Formula  Symmetry  Functional  Universal anisotropy index A^U
HfRh6Ge  P4/mmm  ML-r²SCAN  0.57
Lu14MnTe4Pt3  Imm2  ML-r²SCAN  0.188
SrNiTe4Pd6  Cm  ML-r²SCAN  0.82
Ni3PtGe4  Pm  ML-r²SCAN  0.85